Within ML-r2SCAN, quasi-harmonic to first order, TaN (Pm, no. 6) is found to have a r²SCAN orientation-averaged coefficient of linear thermal expansion at room temperature of 4.1 10⁻⁶/K.

Within ML-r2SCAN with HSE06's shift, As-Ge-S-Te glass (32 at.% Ge, 16 at.% S and 4 at.% Te, balance As) (remark: a learned potential made the glass; this method failed a lab check) is found to have an estimated Tauc band gap of 0.66 eV.

Within ML-HSE06 hybrid DFT, S-Si-Se glass (13 at.% Si and 13 at.% Se, balance S) (remark: a learned potential made the glass) is found to have an estimated E$_{gap}$ (excl. tail states) of 3.17 eV.

Within ML-r2SCAN+rVV10, Mg$_{3}$NF$_{3}$(100) covered by TaC(100) (remark: this method failed a lab check) is found to have a work of separation (WoS) of 1.28 J/m^2.